tetragonal CuZn2InS4 (I-42m), Al_Zn center, optimal growth conditions for forming the defect by ML-r²SCAN with HSE06 band edges (remark: further charges may be stable) => E_form (EF at midgap) 0.1 eV
tetragonal ordered Mg0.5Zn0.5Te (I-42d), H_i center by an ML model of the study of a defect (r²SCAN, against HSE06's band edges) (remark: further charges may be stable) => formation energy of the defect with the Fermi level at mid-gap, under growth conditions that favour it 1.9 eV
tetragonal CaCdTe2 (I-42d), F_Te center, optimal growth conditions for forming the defect by ML-r²SCAN+rVV10 with HSE06 band edges (remark: further charges may be stable) => E_form (EF at midgap) 1.5 eV
monoclinic BaSe2 (C2/c), As_Se center, optimal growth conditions for forming the defect by ML-r²SCAN+rVV10 with HSE06 band edges (remark: further charges may be stable) => E_form (EF at midgap) 1.7 eV
KInMo3O8 (P321), V on K's site, in the growth that favours it most by ML-r²SCAN with HSE06 band edges (remark: further charges may be stable) => E_form (EF at midgap) 2.6 eV
Ag2In2Te3S (C2), interstitial H, in the growth that favours it most by ML-r²SCAN+rVV10 with HSE06 band edges (remark: further charges may be stable) => E_form (EF at midgap) 1.4 eV
tetragonal Ag2CdSnTe4 (I-4), Ag_Cd center, optimal growth conditions for forming the defect by ML-r²SCAN+rVV10 with HSE06 band edges (remark: further charges may be stable) => E_form (EF at midgap) 0.2 eV
orthorhombic Tl2CuVS4 (Fddd), S_i center, optimal growth conditions for forming the defect by ML-r²SCAN+rVV10 with HSE06 band edges (remark: further charges may be stable) => E_form (EF at midgap) 0.8 eV